(111) cubic Li$_2$TiAl surface (space group Fm$\bar{3}$m, no. 225)
functional: ML-RPBE
DFT-RPBE adsorption energy E$_{ads}$ of C: 1.49 eV

(111) cubic Mg$_6$Cu$_{16}$Si$_7$ surface (space group Fm$\bar{3}$m, no. 225)
functional: ML-RPBE
DFT-RPBE adsorption energy E$_{ads}$ of H: -0.20 eV